ML-DFT-r2SCAN gives NbRh3 on top of CdS (000-1) an interfacial energy σ of 0.75 J/m².